compound, space group, case, functional, remark, (0/-1) level relative to the valence band maximum [eV]
Bi2GeO5, Cmc21, substitutional N on the O site, ML-r2SCAN with HSE06 band edges, further charges may be stable, 1.24
La3CuSiSe7, P63, substitutional Zr on the La site, ML-r2SCAN+rVV10 with HSE06 band edges, further charges may be stable, 2.12
Li7TaO6, R3, Fe on Li's site, ML-DD-RSH-CAM, further charges may be stable, 7.61
W2SeS3, Pm, H in an interstitial position, ML-r2SCAN+rVV10 with HSE06 band edges, further charges may be stable, 1.29
LaPS4, I41/acd, substitutional Ga on the La site, ML-HSE06, further charges may be stable, 2.27
BaLa2Nb2WO12, C2/c, La antisite on the W site, ML-r2SCAN with HSE06 band edges, further charges may be stable, 1.74
CsTbZnSe3, Cmcm, substitutional Mg on the Tb site, ML-r2SCAN+rVV10 with HSE06 band edges, further charges may be stable; 4f levels left out, 0.58
SrZr4(AsO4)6, R-3, substitutional Si on the O site, ML-HSE06, further charges may be stable, 4.37
LiGeBO4, I-4, substitutional Be on the B site, ML-r2SCAN with HSE06 band edges, further charges may be stable, 1.95
RbSbBrF3, P-1, substitutional Sn on the Sb site, ML-r2SCAN with HSE06 band edges, further charges may be stable, 1.75
Ca3TeO6, R-3, substitutional Li on the Ca site, ML-HSE06, further charges may be stable, 1.01
Li15Sc3Ga2Rh10O30, P4/mmm, substitutional vanadium on the Sc site, ML-HSE06, further charges may be stable, 2.26